Calculated results with some random noise added

m-HfO2, O_{i} by approximate HSE -> charge-state transition level (2+/1+) referenced to the VBM 0.98 eV
hexagonal La2O3 (space group P-3m1), Al on La's site next to a vacancy of La by approximate HSE (remark: the host may rearrange around Al_La–v_La(-1); Al_La–v_La can rearrange into a lower defect) -> charge-state transition level (1-/3-) referenced to the VBM 1.47 eV
sinoite (Si2N2O), (N_{O} + H_{i}) complex by approximate HSE -> charge-state transition level (0/2-) referenced to the VBM 5.64 eV
wurtzite GaN (space group P63mc), Ca on Ga's site by approximate HSE -> charge-state transition level (1+/0) referenced to the VBM -0.77 eV
cubic In2O3, (Ga_{In} + Si_{In}) complex by approximate HSE -> charge-state transition level (2+/1+) referenced to the VBM 1.09 eV
ordered Hf0.5Zr0.5O2 (space group Pc), (Al_{Hf} + V_{O}) complex, an ordered alloy by approximate HSE -> charge-state transition level (1+/0) referenced to the VBM 3.92 eV
BN (space group F-43m), C on N's site by approximate HSE -> acceptor ionization energy (0/1-) 0.72 eV
alpha-quartz SiO2 (space group P3_221), (C_{Si} + Cu_{i}) complex by approximate HSE (remark: C_Si–Cu_i can rearrange into a lower defect) -> charge-state transition level (1+/0) referenced to the VBM 4.66 eV
3C-GaP, (Te_{P} + H_{i}) complex by approximate HSE (remark: Te_P–H_i(+2) is lower with its parts further apart) -> charge-state transition level (2+/0) referenced to the VBM 0.7 eV
4H-SiC, (B_{C} + F_{C}) complex by approximate HSE -> charge-state transition level (2+/0) referenced to the VBM 1.04 eV
diamond cubic Si (space group Fd-3m), As on Si's site next to a vacancy of Si by approximate HSE -> acceptor ionization energy (0/1-) 0.98 eV
β-Si3N4, (Ti_{Si} + H_{i}) complex by approximate HSE -> acceptor ionization energy (0/1-) 3.11 eV
cubic diamond (C), (Si_{C} + C_{i}) complex by approximate HSE -> charge-state transition level (1+/0) referenced to the VBM 0.53 eV
2H-AlN, (Si_{Al} + N_{i}) complex by approximate HSE (remark: the host may rearrange around Si_Al–N_i(-2)) -> charge-state transition level (0/2-) referenced to the VBM 5.01 eV
β-Ga2O3, (F_{O} + Sn_{Ga}) complex by approximate HSE -> charge-state transition level (2+/0) referenced to the VBM 3.54 eV
zircon-type ZrSiO4, (H_{i} + H_{i}) complex by approximate HSE -> charge-state transition level (2+/0) referenced to the VBM 3.81 eV
fluorite CaF2, (Y_{Ca} + H_{i}) complex by approximate HSE (remark: the host may rearrange around Y_Ca–H_i(-1); the host may rearrange around Y_Ca–H_i(-2)) -> charge-state transition level (1-/2-) referenced to the VBM 9.02 eV
monoclinic ZrO2 (space group P21/c), Al on Zr's site by approximate HSE (remark: the host may rearrange around Al_Zr(+1)) -> charge-state transition level (1+/0) referenced to the VBM 0.66 eV
2H-WSe2 (space group P63/mmc), Cl on Se's site next to Cl on Se's site by approximate HSE (remark: Cl_Se–Cl_Se(+2) has its parts in two layers) -> charge-state transition level (2+/0) referenced to the VBM 1.19 eV
cubic Y2O3 (space group Ia-3), (Al_{Y} + Hf_{Y}) complex by approximate HSE -> acceptor ionization energy (0/1-) 5.5 eV
zinc-blende AlAs (space group F-43m), vacancy of Al next to interstitial H by approximate HSE (remark: v_Al–H_i can rearrange into a lower defect) -> charge-state transition level (1-/2-) referenced to the VBM 1.2 eV
cubic Sc2O3 (space group Ia-3), (Mg_{Sc} + N_{O}) complex by approximate HSE -> charge-state transition level (1+/0) referenced to the VBM 2.27 eV
MgO (space group Fm-3m), (Na_{Mg} + V_{Mg}) complex by approximate HSE -> charge-state transition level (1+/0) referenced to the VBM 0.61 eV
zinc-blende InP (space group F-43m), O on P's site next to P on In's site by approximate HSE -> charge-state transition level (3+/1+) referenced to the VBM 0.13 eV
alpha-Al2O3 (space group R-3c), (Ca_{Al} + Cu_{i}) complex by approximate HSE (remark: Ca_Al–Cu_i(+3) may not be converged) -> charge-state transition level (3+/2+) referenced to the VBM 0.17 eV